Approximate values: calculated results with some random noise added.

The value we adopt for the approximate r2SCAN with HSE06 band edges Schottky barrier to the valence band of a film of Tb on β-Ga2O3(-201) (remark: this method failed its lab check; 4f levels left out) is 4.53 eV.
In approximate PBE0, the E_bind (positive means attraction) for (La_Al-H_i)′ formed from La_Al× + H_i′ associated with the H_i–La_Al pair in α-Al2O3 is -0.04 eV.
If you need the highest transition-state energy among solute hops for Cd migration by the vacancy mechanism in ZnTe (F-43m, zinc-blende, on Zn's site, paired with a vacancy of Zn, charge -2), approximate DFT-r2SCAN gives 1.12 eV.
With the approximate DFT-r2SCAN functional, the work of separation W_sep without relaxation for the crystalline NbZrN2–a-Al2O3 interface, with 7 O/nm² at the interface (remark: a learned potential made the glass) works out to about 4.2 J/m^2.
In the approximate DFT-HSE06 description of the H_i–Ge_Al pair in corundum (Al2O3), the metastable (1+/0) thermodynamic transition level above the valence band edge is 3.25 eV.
Within the approximate DFT-HSE06 approximation, the metastable (0/1-) thermodynamic transition level below the conduction band edge for the point defect O_N in wurtzite AlN takes the value 0.4 eV.
The value we adopt for the approximate HSE06+SOC conduction band offset Ec(Al0.4375Ga0.5625N) − Ec(Al0.6875Ga0.3125N) of the junction between Ga0.3125Al0.6875N and Ga0.5625Al0.4375N (substrate: AlN(0001)) is about -0.51 eV.
In the case of migration of the F_O–Vac_O pair in β-Ga2O3 (C2/m, monoclinic, singly positive), the ΔEm ([0 1 0] direction) from approximate DFT-r2SCAN is 3.5 eV.
For a system consisting of the Sc_Zr–C_O pair in monoclinic ZrO2 (P2_1/c, monoclinic), the approximate DFT-r2SCAN (1+/3-) thermodynamic transition level above the valence band edge is 2.85 eV.
Our approximate r2SCAN+rVV10 with HSE06 band edges estimate of the conduction band offset Ec(phosphorene) − Ec(MoSSe) for the 2D heterostructure phosphorene/MoSSe is about -0.7 eV.
The Schottky barrier to the valence band for tetragonal BaTe3(001) with a cubic LaRu2(100) overlayer (remark: this method failed a lab check: a barrier's change between two metals on one substrate), according to approximate r2SCAN+rVV10 with HSE06 band edges, is about 0.91 eV.
For the band offset shift (GaP − Si) of N in place of Si at the interface of GaP on Si(001) (1.69×10¹⁴ per cm²) (remark: another sort of site lies lower), approximate DFT-HSE06 yields -0.06 eV.
